Surrogate-model predictions for possibly hypothetical materials (not calculations).

| Formula | Symmetry | Theory | Highest longitudinal piezoelectric constant e [C/m2] |
|---|---|---|---|
| NI3 | P213 | ML-r2SCAN+rVV10 and r2SCAN | 0.04 |